| Crystal | Space group | Case | Theory | Ionization energy [eV] |
|---|---|---|---|---|
| Cu2S2SnTe2Zn | Pmn2_1, orthorhombic | (010) face | ML-r2SCAN | 4.9 |
| AgGaSTe | Cc, monoclinic | (010) face, from the bulk band edges | ML-r²SCAN+rVV10 | 5.5 |